Predictions of a model fitted to DFT for possibly hypothetical materials (not calculations)

Calculations on a film of Ag(111) on Cu₂ZnGeS₄(001) with ML-r²SCAN+rVV10 (remark: this method failed a lab check) yield an ideal work of separation (W_sep) of 0.96 J m⁻².
With ML-r²SCAN+rVV10, we obtain for a film of ScAl₃(100) on Ca₄P₂O(110) (remark: this method failed a lab check) an ideal work of separation (W_sep) of 1.01 J m⁻².
With ML-r²SCAN+rVV10, we obtain for Immm Ti3B4(001) on Pnma LaCrO3(001) (remark: this method failed a lab check) an ideal work of separation (W_sep) of 2.60 J m⁻².
Calculations on a film of Na(110) on TaB₂(10-12) with ML-r²SCAN+rVV10 (remark: this method failed a lab check) yield an ideal work of separation (W_sep) of 1.58 J m⁻².
Calculations on a film of MgAl₂C₂(0001) on MgAs₄(100), coincidence cell 3 with ML-r²SCAN+rVV10 (remark: this method failed a lab check) yield an ideal work of separation (W_sep) of 0.67 J m⁻².
With ML-r²SCAN+rVV10, we obtain for a film of BaHCl(101) on 1T'-MoTe₂(001) (remark: this method failed a lab check) an ideal work of separation (W_sep) of 0.26 J m⁻².
With ML-r²SCAN+rVV10, we obtain for Fm-3m Au(111) on P63/mcm Y5Ge3(0001) (remark: this method failed a lab check) an ideal work of separation (W_sep) of 3.07 J m⁻².
Calculations on a film of RbNdO₂(0001) on BaSnO₃(100) with ML-r²SCAN+rVV10 (remark: this method failed a lab check) yield an ideal work of separation (W_sep) of 0.53 J m⁻².
Calculations on a film of Pt(100) on La₂O₂S(0001) with ML-r²SCAN+rVV10 (remark: this method failed a lab check) yield an ideal work of separation (W_sep) of 1.59 J m⁻².
Calculations on a film of MgI₂(0001) on hexagonal La(0001) with ML-r²SCAN+rVV10 (remark: this method failed a lab check) yield an ideal work of separation (W_sep) of 0.56 J m⁻².
Calculations on a film of NiSi(111) on PaCl₅(110) with ML-r²SCAN+rVV10 (remark: this method failed a lab check) yield an ideal work of separation (W_sep) of 0.60 J m⁻².
Calculations on a film of Zr₅Te₄(110) on SiO₂(001) (I-42d) with ML-r²SCAN+rVV10 (remark: this method failed a lab check) yield an ideal work of separation (W_sep) of 1.40 J m⁻².
With ML-r²SCAN+rVV10, we obtain for a film of Ga₂AsP(100) [zincblende (110)] on PdSe(100) (remark: this method failed a lab check) an ideal work of separation (W_sep) of 1.05 J m⁻².
Calculations on a film of La₂BiO₂(103) on PbS(100) with ML-r²SCAN+rVV10 (remark: this method failed a lab check) yield an ideal work of separation (W_sep) of 0.83 J m⁻².
With ML-r²SCAN+rVV10, we obtain for P63/mcm Ta5N6(0001) on Pnma BaCO3(100) (remark: this method failed a lab check) an ideal work of separation (W_sep) of 1.42 J m⁻².
Calculations on a film of Sb₂S₃(100) on Cu₃VSe₄(110) with ML-r²SCAN+rVV10 (remark: this method failed a lab check) yield an ideal work of separation (W_sep) of 0.49 J m⁻².
Calculations on a film of AlF₃(01-12) on GaBi(110) (F-43m) with ML-r²SCAN+rVV10 (remark: this method failed a lab check) yield an ideal work of separation (W_sep) of 0.39 J m⁻².
With ML-r²SCAN+rVV10, we obtain for a film of CaI₂(0001) on hexagonal GaN(10-10), coincidence cell 2 (remark: this method failed a lab check) an ideal work of separation (W_sep) of 0.29 J m⁻².
With ML-r²SCAN+rVV10, we obtain for a film of δ-NbN(100) on YAg(111) (remark: this method failed a lab check) an ideal work of separation (W_sep) of 2.15 J m⁻².
With ML-r²SCAN+rVV10, we obtain for Fm-3m Cu(111) on Cmcm CrB(010) (remark: this method failed a lab check) an ideal work of separation (W_sep) of 3.84 J m⁻².
Calculations on a film of Fe₄N(110) on ZnSe(110) with ML-r²SCAN+rVV10 (remark: this method failed a lab check) yield an ideal work of separation (W_sep) of 1.77 J m⁻².
Calculations on I4/mcm Mo2B(001) on Fm-3m BaTe(100) with ML-r²SCAN+rVV10 (remark: this method failed a lab check) yield an ideal work of separation (W_sep) of 1.40 J m⁻².
Calculations on I4/mmm Na4OI2(001) on I-42d CuGaS2(110) with ML-r²SCAN+rVV10 (remark: this method failed a lab check) yield an ideal work of separation (W_sep) of 0.23 J m⁻².
With ML-r²SCAN+rVV10, we obtain for P21/m TiS3(001) on C2/m SrBi2O4(100) (remark: this method failed a lab check) an ideal work of separation (W_sep) of 0.28 J m⁻².
With ML-r²SCAN+rVV10, we obtain for a film of CuMnAs(100) on Hf₃Te₂(001) (remark: this method failed a lab check) an ideal work of separation (W_sep) of 0.67 J m⁻².
Calculations on P63/mmc C(0001) on F-43m GaSb(110), fit 4 with ML-r²SCAN+rVV10 (remark: this method failed a lab check) yield an ideal work of separation (W_sep) of 0.22 J m⁻².
With ML-r²SCAN+rVV10, we obtain for a film of TaN(10-10) (P-6m2) on BaS₃(100), coincidence cell 2 (remark: this method failed a lab check) an ideal work of separation (W_sep) of 0.62 J m⁻².
Calculations on a film of LaLuO₃(100) on CuS₂(100) with ML-r²SCAN+rVV10 (remark: this method failed a lab check) yield an ideal work of separation (W_sep) of 0.87 J m⁻².
With ML-r²SCAN+rVV10, we obtain for Pm-3m BaMoO3(100) on Pnma Ni2Si(100) (remark: this method failed a lab check) an ideal work of separation (W_sep) of 2.50 J m⁻².
With ML-r²SCAN+rVV10, we obtain for Fm-3m K2SiF6(111) on R-3m Th3N4(0001) (remark: this method failed a lab check) an ideal work of separation (W_sep) of 0.28 J m⁻².
Calculations on a film of MnPt(101) on MgO₂H₂(0001), coincidence cell 2 with ML-r²SCAN+rVV10 (remark: this method failed a lab check) yield an ideal work of separation (W_sep) of 0.42 J m⁻².
With ML-r²SCAN+rVV10, we obtain for a film of Be(0001) on Ir₃Ge₇(100) (remark: this method failed a lab check) an ideal work of separation (W_sep) of 2.19 J m⁻².